Approximate values from a learned model (not first-principles results):

## Ba4SbAsTe (space group I4mm)
ML-r²SCAN+rVV10 results
in-plane electron effective mass m*<sub>ab</sub>: 0.3 m_0